formula  symmetry  theory  predicted electronic band gap [eV]
Mg$_{12}$Pa  P-3m1  ML-r²SCAN  0.00
Ni6ZnAl  P4/mmm  ML-r²SCAN  0.00
V$_{2}$Ca$_{4}$O$_{9}$  P-1  ML-r2SCAN+U  3.03
Ge$_{2}$Te$_{3}$  P1  ML-r2SCAN+rVV10  1.04